| Crystal | Functional | Remark | Result |
|---|---|---|---|
| Cd$_{x}$Mg$_{1-x}$Se (x = 0.375)/GaAs$_{0.125}$P$_{0.0625}$Sb$_{0.8125}$ heterojunction, (001) orientation, at the in-plane lattice constant of Cu$_{0.625}$Cd$_{0.375}$Se | ML-HSE06 + SOC | this method failed a lab check | valence-band offset (Cd$_{0.375}$Mg$_{0.625}$Se minus GaAs$_{0.125}$P$_{0.0625}$Sb$_{0.8125}$) -1.99 eV |
| Al$_{x}$Ga$_{1-x}$As (x = 0.75)/In$_{x}$Ga$_{1-x}$P (x = 0.625) heterojunction, (110) orientation, at the in-plane lattice constant of GaAs | ML-HSE06 + SOC | this method failed a lab check | valence-band offset (Al$_{0.75}$Ga$_{0.25}$As minus In$_{0.625}$Ga$_{0.375}$P) -0.02 eV |
| Zn0.0625Cd0.9375Se/MgSe0.875Te0.125 on Zn0.375Cd0.625Se(001) | ML-HSE06 + SOC | this method failed a lab check | valence-band offset (Zn$_{0.0625}$Cd$_{0.9375}$Se minus MgSe$_{0.875}$Te$_{0.125}$) 0.47 eV |
| GaAs$_{1-x}$Sb$_{x}$ (x = 0.9375)/Hg$_{x}$Mg$_{1-x}$Se (x = 0.3125) heterojunction, (001) orientation, at the in-plane lattice constant of GaAs | ML-HSE06 + SOC | this method failed a lab check | valence-band offset (GaAs$_{0.0625}$Sb$_{0.9375}$ minus Hg$_{0.3125}$Mg$_{0.6875}$Se) 1.89 eV |
| AlSb/In$_{x}$Al$_{1-x}$As (x = 0.8125) heterojunction, (001) orientation, at the in-plane lattice constant of In$_{0.375}$Al$_{0.625}$As | ML-HSE06 + SOC | this method failed a lab check | valence-band offset (AlSb minus In$_{0.8125}$Al$_{0.1875}$As) 0.51 eV |
| Al$_{0.75}$Ga$_{0.25}$As$_{0.3125}$Sb$_{0.6875}$/GaAs$_{1-x}$Sb$_{x}$ (x = 0.5625) heterojunction, (001) orientation, at the in-plane lattice constant of InP | ML-HSE06 + SOC | this method failed a lab check | valence-band offset (Al$_{0.75}$Ga$_{0.25}$As$_{0.3125}$Sb$_{0.6875}$ minus GaAs$_{0.4375}$Sb$_{0.5625}$) -0.19 eV |
| Cd$_{0.25}$Mg$_{0.75}$Se$_{0.6875}$Te$_{0.3125}$/MgSe heterojunction, (001) orientation, at the in-plane lattice constant of Zn$_{0.375}$Cd$_{0.625}$Se | ML-HSE06 + SOC | this method failed a lab check | valence-band offset (Cd$_{0.25}$Mg$_{0.75}$Se$_{0.6875}$Te$_{0.3125}$ minus MgSe) 1.01 eV |
| In$_{x}$Ga$_{1-x}$As (x = 0.5)/GaAs$_{1-x}$Sb$_{x}$ (x = 0.4375) heterojunction, (001) orientation, at the in-plane lattice constant of GaAs$_{0.375}$Sb$_{0.625}$ | ML-HSE06 + SOC | this method failed a lab check | valence-band offset (In$_{0.5}$Ga$_{0.5}$As minus GaAs$_{0.5625}$Sb$_{0.4375}$) -0.33 eV |
| In$_{x}$Ga$_{1-x}$As (x = 0.3125)/In$_{0.5}$Al$_{0.5}$As$_{0.25}$P$_{0.75}$ heterojunction, (001) orientation, at the in-plane lattice constant of InAs | ML-HSE06 + SOC | this method failed a lab check | valence-band offset (In$_{0.3125}$Ga$_{0.6875}$As minus In$_{0.5}$Al$_{0.5}$As$_{0.25}$P$_{0.75}$) 0.48 eV |
| ZnO/In$_{0.0625}$Al$_{0.75}$Ga$_{0.1875}$N heterojunction, (0001) orientation, at the in-plane lattice constant of In$_{0.3125}$Ga$_{0.6875}$N | ML-HSE06 + SOC | this method failed a lab check | valence-band offset (ZnO minus In$_{0.0625}$Al$_{0.75}$Ga$_{0.1875}$N) 0.28 eV |
| In$_{x}$Ga$_{1-x}$As (x = 0.5)/GaAs$_{1-x}$Sb$_{x}$ (x = 0.3125) heterojunction, (110) orientation, at the in-plane lattice constant of In$_{0.325}$Ga$_{0.675}$As | ML-HSE06 + SOC | this method failed a lab check | valence-band offset (In$_{0.5}$Ga$_{0.5}$As minus GaAs$_{0.6875}$Sb$_{0.3125}$) -0.24 eV |
| In$_{x}$Ga$_{1-x}$As (x = 0.6875)/In$_{0.625}$Al$_{0.375}$As$_{0.8125}$Sb$_{0.1875}$ heterojunction, (001) orientation, at the in-plane lattice constant of GaAs$_{0.25}$Sb$_{0.75}$ | ML-HSE06 + SOC | this method failed a lab check | valence-band offset (In$_{0.6875}$Ga$_{0.3125}$As minus In$_{0.625}$Al$_{0.375}$As$_{0.8125}$Sb$_{0.1875}$) -0.01 eV |
| Hg$_{x}$Mg$_{1-x}$Te (x = 0.625)/CdTe heterojunction, (001) orientation, at the in-plane lattice constant of ZnTe | ML-HSE06 + SOC | this method failed a lab check | valence-band offset (Hg$_{0.625}$Mg$_{0.375}$Te minus CdTe) 0.06 eV |
| AlP$_{1-x}$Sb$_{x}$ (x = 0.25)/Si$_{1-x}$Ge$_{x}$ (x = 0.90625) heterojunction, (110) orientation, at the in-plane lattice constant of Ge | ML-HSE06 + SOC | this method failed a lab check | valence-band offset (AlP$_{0.75}$Sb$_{0.25}$ minus Si$_{0.09375}$Ge$_{0.90625}$) -0.97 eV |
| Si$_{0.9375}$Ge$_{0.03125}$Sn$_{0.03125}$/Ge heterojunction, (001) orientation, at the in-plane lattice constant of AlSb | ML-HSE06 + SOC | this method failed a lab check | valence-band offset (Si$_{0.9375}$Ge$_{0.03125}$Sn$_{0.03125}$ minus Ge) -0.38 eV |
| GaP$_{1-x}$Sb$_{x}$ (x = 0.3125)/In$_{x}$Ga$_{1-x}$As (x = 0.5) heterojunction, (001) orientation, at the in-plane lattice constant of GaAs | ML-HSE06 + SOC | this method failed a lab check | valence-band offset (GaP$_{0.6875}$Sb$_{0.3125}$ minus In$_{0.5}$Ga$_{0.5}$As) -0.01 eV |
| Al0.4375Ga0.5625Sb/Zn0.9375Mg0.0625Se0.4375Te0.5625 on InAs(001) | ML-HSE06 + SOC | this method failed a lab check | valence-band offset (Al$_{0.4375}$Ga$_{0.5625}$Sb minus Zn$_{0.9375}$Mg$_{0.0625}$Se$_{0.4375}$Te$_{0.5625}$) 0.82 eV |
| In$_{x}$Ga$_{1-x}$P (x = 0.6875)/In$_{0.125}$Al$_{0.0625}$Ga$_{0.8125}$As heterojunction, (001) orientation, at the in-plane lattice constant of GaAs | ML-HSE06 + SOC | this method failed a lab check | valence-band offset (In$_{0.6875}$Ga$_{0.3125}$P minus In$_{0.125}$Al$_{0.0625}$Ga$_{0.8125}$As) -0.42 eV |
| In$_{0.8125}$Ga$_{0.1875}$As$_{0.3125}$P$_{0.6875}$/In$_{0.9375}$Ga$_{0.0625}$As$_{0.75}$P$_{0.25}$ heterojunction, (001) orientation, at the in-plane lattice constant of InP | ML-HSE06 + SOC | this method failed a lab check | valence-band offset (In$_{0.8125}$Ga$_{0.1875}$As$_{0.3125}$P$_{0.6875}$ minus In$_{0.9375}$Ga$_{0.0625}$As$_{0.75}$P$_{0.25}$) -0.27 eV |
| In$_{x}$Ga$_{1-x}$As (x = 0.5625)/In$_{0.25}$Al$_{0.75}$As$_{0.1875}$Sb$_{0.8125}$ heterojunction, (001) orientation, at the in-plane lattice constant of InP | ML-HSE06 + SOC | this method failed a lab check | valence-band offset (In$_{0.5625}$Ga$_{0.4375}$As minus In$_{0.25}$Al$_{0.75}$As$_{0.1875}$Sb$_{0.8125}$) -0.48 eV |
| ZnS/Zn0.375Cd0.5Mg0.125S on GaAs(001) | ML-HSE06 + SOC | this method failed a lab check | valence-band offset (ZnS minus Zn$_{0.375}$Cd$_{0.5}$Mg$_{0.125}$S) 0.30 eV |
| GaP$_{1-x}$Sb$_{x}$ (x = 0.4375)/In$_{x}$Ga$_{1-x}$As (x = 0.125) heterojunction, (001) orientation, at the in-plane lattice constant of InP | ML-HSE06 + SOC | this method failed a lab check | valence-band offset (GaP$_{0.5625}$Sb$_{0.4375}$ minus In$_{0.125}$Ga$_{0.875}$As) 0.15 eV |
| InSb/AlAs$_{1-x}$Sb$_{x}$ (x = 0.25) heterojunction, (001) orientation, at the in-plane lattice constant of AlAs$_{0.625}$Sb$_{0.375}$ | ML-HSE06 + SOC | this method failed a lab check | valence-band offset (InSb minus AlAs$_{0.75}$Sb$_{0.25}$) 1.40 eV |
| In0.125Al0.875As/GaAs on Ge(110) | ML-HSE06 + SOC | this method failed a lab check | valence-band offset (In$_{0.125}$Al$_{0.875}$As minus GaAs) -0.42 eV |
| Hg$_{x}$Mg$_{1-x}$Se (x = 0.3125)/Al$_{0.6875}$Ga$_{0.3125}$As$_{0.125}$Sb$_{0.875}$ heterojunction, (001) orientation, at the in-plane lattice constant of InAs$_{0.75}$P$_{0.25}$ | ML-HSE06 + SOC | this method failed a lab check | valence-band offset (Hg$_{0.3125}$Mg$_{0.6875}$Se minus Al$_{0.6875}$Ga$_{0.3125}$As$_{0.125}$Sb$_{0.875}$) -1.45 eV |
| Ge/Si$_{1-x}$Ge$_{x}$ (x = 0.71875) heterojunction, (001) orientation, at the in-plane lattice constant of In$_{0.25}$Al$_{0.75}$As | ML-HSE06 + SOC | this method failed a lab check | valence-band offset (Ge minus Si$_{0.28125}$Ge$_{0.71875}$) 0.16 eV |
| GaAs/Si0.375Ge0.625 on Zn0.25Cd0.75Se(001) | ML-HSE06 + SOC | this method failed a lab check | valence-band offset (GaAs minus Si$_{0.375}$Ge$_{0.625}$) -0.29 eV |
| In0.5625Al0.4375As/Hg0.125Zn0.25Cd0.3125Mg0.3125Se on GaSb(001) | ML-HSE06 + SOC | this method failed a lab check | valence-band offset (In$_{0.5625}$Al$_{0.4375}$As minus Hg$_{0.125}$Zn$_{0.25}$Cd$_{0.3125}$Mg$_{0.3125}$Se) 0.75 eV |
| In$_{x}$Ga$_{1-x}$As (x = 0.4375)/Hg$_{0.625}$Cd$_{0.1875}$Mg$_{0.1875}$S$_{0.875}$Se$_{0.125}$ heterojunction, (001) orientation, at the in-plane lattice constant of GaAs$_{0.125}$Sb$_{0.875}$ | ML-HSE06 + SOC | this method failed a lab check | valence-band offset (In$_{0.4375}$Ga$_{0.5625}$As minus Hg$_{0.625}$Cd$_{0.1875}$Mg$_{0.1875}$S$_{0.875}$Se$_{0.125}$) 0.84 eV |
| In$_{0.9375}$Al$_{0.0625}$As$_{0.875}$Sb$_{0.125}$/InP heterojunction, (001) orientation, at the in-plane lattice constant of InAs$_{0.5625}$Sb$_{0.4375}$ | ML-HSE06 + SOC | this method failed a lab check | valence-band offset (In$_{0.9375}$Al$_{0.0625}$As$_{0.875}$Sb$_{0.125}$ minus InP) 0.25 eV |
| Cd$_{0.9375}$Mg$_{0.0625}$S$_{0.0625}$Se$_{0.9375}$/In$_{0.6875}$Ga$_{0.3125}$As$_{0.375}$P$_{0.625}$ heterojunction, (001) orientation, at the in-plane lattice constant of InP | ML-HSE06 + SOC | this method failed a lab check | valence-band offset (Cd$_{0.9375}$Mg$_{0.0625}$S$_{0.0625}$Se$_{0.9375}$ minus In$_{0.6875}$Ga$_{0.3125}$As$_{0.375}$P$_{0.625}$) -0.57 eV |
| Al0.875Ga0.125As/Ge on AlAs0.9375P0.0625(110) | ML-HSE06 + SOC | this method failed a lab check | valence-band offset (Al$_{0.875}$Ga$_{0.125}$As minus Ge) -1.19 eV |